Estimated by a model fitted to DFT

Compound & Symmetry & System & Functional & Result \\
\hline
zinc-blende InP & F-43m & C on In's site next to interstitial Li & ML-estimated hybrid DFT (HSE06) & binding energy (positive if they attract) (C_In(-1) + Li_i(+1) → C_In–Li_i(0)) 0.89 eV \\
InGaZnO4 & P2/m & Ag on In's site next to Li on In's site, an ordered alloy & ML-estimated hybrid DFT (HSE06) & binding energy (positive if they attract) (Ag_In(-1) + Li_In(-1) → Ag_In–Li_In(-2)) 0.26 eV \\
ordered Hf0.5Zr0.5O2 & Pc & S–Li defect pair (SO–LiZr), chemically ordered alloy & surrogate hybrid DFT (HSE06) & binding energy (positive if they attract) (Li_Zr(-1) + S_O(+2) → Li_Zr–S_O(+1)) 4.38 eV \\
corundum (Al2O3) & - & Mn–Se defect pair (Mn_i–Se_O) & ML-hybrid DFT (HSE06) & binding energy (positive if they attract) (Fermi level at the valence band's top) -2.43 eV \\
alpha-quartz SiO2 & P3221 & F–Sc defect pair (F_i–Sc_Si) & estimated hybrid DFT (HSE06) & binding energy (positive if they attract) (Sc_Si(-1) + F_i(0) → Sc_Si–F_i(-1)) 0.96 eV \\
β-Si3N4 & - & vacancy–Be defect pair (VN–BeSi) & surrogate hybrid DFT (HSE06) & binding energy (positive if they attract) (Fermi level at the conduction band's bottom) -2.08 eV \\
bixbyite In2O3 & - & Fe–Si defect pair (Fe_i–Si_O) & estimated hybrid DFT (HSE06) & binding energy (positive if they attract) (between neutral defects) 1.62 eV \\
wurtzite GaN & - & Li–Ga defect pair (Li_i–Ga_i) & ML-estimated hybrid DFT (HSE06) & binding energy (positive if they attract) (Ga_i(+3) + Li_i(+1) → Ga_i–Li_i(+4)) -1.02 eV \\
zinc-blende SiGe & F-43m & Y on Ge's site next to interstitial O, an ordered alloy & estimated hybrid DFT (HSE06) & binding energy (positive if they attract) (Y_Ge(+1) + O_i(0) → Y_Ge–O_i(+1)) 0.99 eV \\
h-BN & P63/mmc & Cl–Be defect pair (Cl_i–Be_B) & ML-estimated hybrid DFT (HSE06) & binding energy (positive if they attract) (Be_B(-1) + Cl_i(+1) → Be_B–Cl_i(0)) 2.18 eV \\
zincblende GaAs & F-43m & N–Cl defect pair (N_i–Cl_i) & ML-estimated hybrid DFT (HSE06) & binding energy (positive if they attract) (Cl_i(-1) + N_i(-1) → Cl_i–N_i(-2)) 0.34 eV \\
diamond cubic Si & Fd-3m & Mn–P defect pair (Mn_i–P_Si) & ML-estimated hybrid DFT (HSE06) & binding energy (positive if they attract) (between neutral defects) 0.38 eV \\
cubic Sc2O3 & - & vacancy–Al defect pair (VSc–AlSc) & ML-estimated hybrid DFT (HSE06) & binding energy (positive if they attract) (Al_Sc(0) + v_Sc(-3) → Al_Sc–v_Sc(-3)) 0.38 eV \\
beta-Ga2O3 & C2/m & Ca on Ga's site next to Nb on Ga's site & surrogate hybrid DFT (HSE06) & binding energy (positive if they attract) (Fermi level at mid-gap) 1.07 eV \\
HfSiO4 & I41/amd & vacancy–Na defect pair (VO–NaHf) & estimated hybrid DFT (HSE06) & binding energy (positive if they attract) (between neutral defects) 6.52 eV \\
ZrSiO4 & I41/amd & H–Ca defect pair (H_i–Ca_Si) & ML-predicted hybrid DFT (HSE06) & binding energy (positive if they attract) (Ca_Si(-2) + H_i(-1) → Ca_Si–H_i(-3)) -0.39 eV \\
alpha-quartz GeO2 & P3121 & Ti on Ge's site next to W on Ge's site & estimated hybrid DFT (HSE06) & binding energy (positive if they attract) (between neutral defects) 0.21 eV \\
rhombohedral perovskite AlLaO3 & - & F–Ge defect pair (F_i–Ge_Al) & estimated hybrid DFT (HSE06) & binding energy (positive if they attract) (Ge_Al(+1) + F_i(0) → Ge_Al–F_i(+1)) 0.03 eV \\
C & Fd-3m & B on C's site next to interstitial Na & estimated hybrid DFT (HSE06) & binding energy (positive if they attract) (Fermi level at the valence band's top) 1.25 eV \\
zincblende GaSb & - & defect pair of the vanadium interstitial and Te replacing Sb & ML-estimated hybrid DFT (HSE06) & binding energy (positive if they attract) (between neutral defects) 0.29 eV \\
monoclinic HfO2 & P21/c & Co–Lu defect pair (Co_i–Lu_Hf) & ML-estimated hybrid DFT (HSE06) & binding energy (positive if they attract) (Lu_Hf(-1) + Co_i(+1) → Lu_Hf–Co_i(0)) 0.41 eV \\
rutile (TiO2) & - & Be–Be defect pair (BeTi–BeTi) & surrogate hybrid DFT (HSE06) & binding energy (positive if they attract) (Be_Ti(-2) + Be_Ti(-2) → Be_Ti–Be_Ti(-4)) -0.11 eV \\
2H-MoS2 & - & Ta–Si defect pair (TaMo–SiS) & surrogate hybrid DFT (HSE06) & binding energy (positive if they attract) (Si_S(0) + Ta_Mo(-1) + h⁺ → Si_S–Ta_Mo(0)) 0.23 eV \\
2H-WS2 & P63/mmc & Cr–vacancy defect pair (Cr_i–V_S) & ML-hybrid DFT (HSE06) & binding energy (positive if they attract) (between neutral defects) 2.21 eV \\
alpha-CaF2 & - & Li–S defect pair (Li_i–S_F) & ML-predicted hybrid DFT (HSE06) & binding energy (positive if they attract) (between neutral defects) 5.53 eV \\
CuAu-type In0.5Ga0.5As & - & W–Ga defect pair (WIn–GaIn), chemically ordered alloy & ML-estimated hybrid DFT (HSE06) & binding energy (positive if they attract) (Fermi level at the valence band's top) -0.07 eV \\
C-type Y2O3 & - & Ni–N defect pair (Ni_i–N_O) & surrogate hybrid DFT (HSE06) & binding energy (positive if they attract) (N_O(-1) + Ni_i(0) → N_O–Ni_i(-1)) 0.45 eV \\
cubic BAs & - & Ti–Al defect pair (TiB–AlB) & estimated hybrid DFT (HSE06) & binding energy (positive if they attract) (Al_B(0) + Ti_B(+1) → Al_B–Ti_B(+1)) 0.03 eV \\
rutile SnO2 & P42/mnm & Fe–Ca defect pair (FeSn–CaSn) & estimated hybrid DFT (HSE06) & binding energy (positive if they attract) (Ca_Sn(0) + Fe_Sn(+1) → Ca_Sn–Fe_Sn(+1)) 0.97 eV \\
baddeleyite (ZrO2) & - & Te–F defect pair (TeO–FO) & ML-predicted hybrid DFT (HSE06) & binding energy (positive if they attract) (F_O(0) + Te_O(0) → F_O–Te_O(0)) 0.58 eV \\
wurtzite AlN & P63mc & Na–C defect pair (NaAl–CN) & ML-hybrid DFT (HSE06) & binding energy (positive if they attract) (C_N(+4) + Na_Al(+1) → C_N–Na_Al(+5)) 5.07 eV \\
zincblende AlAs & - & P–Be defect pair (PAl–BeAl) & ML-predicted hybrid DFT (HSE06) & binding energy (positive if they attract) (Fermi level at the conduction band's bottom) 0.12 eV \\